Output of a DFT surrogate for real and hypothetical materials (not calculations):

When KBr(001) covered by Al(001) is calculated with ML-r²SCAN+rVV10 with HSE06 band edges, the φBn is 2.84 eV. When AuIr3S6 (space group Cmme) is calculated with ML-r2SCAN (remark: without LO-TO splitting), the maximum zone-center phonon frequency (no LO-TO splitting) is 462 cm⁻¹. When AsCl12Rb4Rh (space group P4/mmm) is calculated with ML-HSE06, the predicted band gap is 0.94 eV. We ran ML-r²SCAN with hybrid band edges on a-Si0.8La0.2O1.9/4H-SiC (remark: a learned potential made the glass; this method failed a lab check) and found that its ΔEc (Si0.8La0.2O1.9 minus 4H-SiC) is 2.59 eV. We ran ML-r²SCAN+rVV10 with HSE06 band edges on a S vacancy defect in PbS4Sb2 (space group Pnma) (growth conditions most conducive to defect formation) (remark: further charges may be stable) and found that its ΔHf (EF = E_VBM + Eg/2) is 0.63 eV. We ran ML-r²SCAN+rVV10 with HSE06 band edges on the Y(0001)/single-layer HfSe2 junction (remark: this method failed a lab check) and found that its φBn is 0.17 eV. When Ag2Ni3RhSi4 (space group P-4m2) is calculated with ML-r2SCAN, the bulk modulus is 168 GPa. When Li at an interstitial site in tellurium(IV) oxide (space group P41212) (growth conditions most conducive to defect formation) is calculated with ML-r²SCAN with HSE06 band edges (remark: further charges may be stable), the ΔHf (EF = E_VBM + Eg/2) is 0.87 eV. When Au8Ga5MoSn2Zn (space group P1) is calculated with ML-r2SCAN, the free-carrier plasma frequency is 4.26 eV. We ran an ML model of a dielectric-dependent hybrid + spin-orbit coupling on the β-In0.5Al0.5GaO3/β-Ga1.25Al0.75O3 heterojunction, coherently strained to (−201)-oriented β-Al0.75Ga1.25O3 (remark: this method failed a lab check) and found that its valence-band edge of β-Al0.5In0.5GaO3 above that of β-Al0.75Ga1.25O3 is 0.60 eV. We ran ML-HSE06 + spin-orbit coupling on Sn0.25Ge0.75/Si0.75Ge0.25 on Si0.25Ge0.75(001) (remark: this method failed a lab check) and found that its valence-band edge of Sn0.25Ge0.75 above that of Si0.75Ge0.25 is 0.77 eV. When Si0.71Sr0.29O0.68N0.68 glass is calculated with ML-r²SCAN+rVV10 (remark: a learned potential made the glass), the modulus of elasticity in tension is 106 GPa.